Formula & Space group & Functional & Estimated bandgap energy [eV] \\
\hline
Sr2Cd2As2S & R-3m & ML-r2SCAN+rVV10 & 1.22 \\
CsCr(SeO4)2 & P-3 & ML-r2SCAN+U & 3.25 \\